Values estimated by a neural network for possibly hypothetical materials:

We ran ML-r²SCAN on CuS2/GaN(000-1) and found that its γ_int is 0.73 J/m^2.
We ran ML-r²SCAN on TiSb on Si(110) and found that its γ_int is 0.70 J/m^2.
We ran ML-r²SCAN on Zr2Ga/AlSb(110) and found that its γ_int is 0.43 J/m^2.
When Ti2Pd3 on AlN(0001) is calculated with ML-r²SCAN, the γ_int is 1.93 J/m^2.